Estimates for ideal, clean interfaces

formula; theory; remark; ideal work of separation [J/m²]
V3Si(110)/Ga3PO7(11-20) stack; ML-r²SCAN+rVV10; this method failed a lab check: work of separation; 3.82